Crystal  Method  Remark  Result
NaTaO3/NaTa0.25Nb0.75O3 on Ba0.5Pb0.5TiO3(001)  an ML model of a dielectric-dependent hybrid + SOC  this method failed a lab check  hole barrier from the first layer into the second -0.18 eV
ML GaTe supported on Pd(100)  ML-r2SCAN+rVV10 with HSE06 band edges  this method failed a lab check  electron barrier 0.98 eV